F-43m GaSb(110)/F-43m ZnS(110) by ML-r2SCAN+rVV10 with HSE06 band edges -> hole barrier from the film into the substrate 1.93 eV
Pnma SrCaSn(100) on R-3m BaGeF6(11-20) by ML-r2SCAN+rVV10 with HSE06 band edges -> hole barrier from the film into the substrate 7.04 eV
Fm-3m LiH(100)/P-4m2 InGaAs₂(100) [zincblende (110)] by ML-r2SCAN+rVV10 with HSE06 band edges -> hole barrier from the film into the substrate -1.58 eV
Fm-3m Li2Se(110) on P43212 ZnP2(001) by ML-r2SCAN+rVV10 with HSE06 band edges -> hole barrier from the film into the substrate -0.91 eV
F-43m CdSe(111)A/Fm-3m SnF₃(110), fit 3 by ML-r2SCAN+rVV10 with HSE06 band edges -> hole barrier from the film into the substrate 1.66 eV
Pnnm FeP₂(010)/Pm-3m SrTiO₃(100) by ML-r2SCAN+rVV10 with HSE06 band edges -> hole barrier from the film into the substrate 1.30 eV
I-42d ZnCN2(110) on Pm-3m CaTiO3(100) by ML-r2SCAN+rVV10 with HSE06 band edges -> hole barrier from the film into the substrate 0.31 eV
Fm-3m CaSe(100) on Pnma BaCu2Se2(100) by ML-r2SCAN+rVV10 with HSE06 band edges -> hole barrier from the film into the substrate -0.72 eV
P4₂/mnm MnO₂(100)/F-43m SiGe(110) by ML-r2SCAN+rVV10 with HSE06 band edges -> hole barrier from the film into the substrate -1.47 eV
P3121 GaAsO4(0001) on P63/mmc BN(0001) by ML-r2SCAN+rVV10 with HSE06 band edges -> hole barrier from the film into the substrate -2.47 eV
I4/mmm RbAgO(101)/P6₃/mmc WS₂(0001) by ML-r2SCAN+rVV10 with HSE06 band edges -> hole barrier from the film into the substrate 0.47 eV
Pnnm CaBr₂(110)/P-4m2 Si₃Ge(210) [diamond structure (310)] by ML-r2SCAN+rVV10 with HSE06 band edges -> hole barrier from the film into the substrate -2.84 eV
F-43m GaN(110) on Fddd RuAl2(111) by ML-r2SCAN+rVV10 with HSE06 band edges -> hole barrier from the film into the substrate -2.62 eV
P21/m TiS3(10-1) on P3221 SiO2(10-10) by ML-r2SCAN+rVV10 with HSE06 band edges -> hole barrier from the film into the substrate 3.66 eV
F-43m BAs(110) on R-3m Sr2NI(11-20), fit 2 by ML-r2SCAN+rVV10 with HSE06 band edges -> hole barrier from the film into the substrate 0.19 eV
P-31m SrSb₂O₆(11-20)/I4/mcm KInTe₂(100) by ML-r2SCAN+rVV10 with HSE06 band edges -> hole barrier from the film into the substrate -2.98 eV